Machine-learning estimates, not calculations

[estimated HSE06] bulk hexagonal BN, Be_B substitution next to substitutional tantalum on the boron sublattice: binding energy (Fermi level at the conduction band's bottom) = -0.37 eV
[ML-estimated HSE06] zinc-blende AlAs, first-neighbour pair formed by Ba substituting for Al and the Mg_Al substitutional defect (remark: shallow levels aren't counted): transition level above valence band (0/-1) = 0.76 eV